Compound  Space group  Theory  Energy of formation [eV/atom]
Fe<sub>2</sub>WP<sub>12</sub>  Pbcn  ML-r2SCAN  -0.3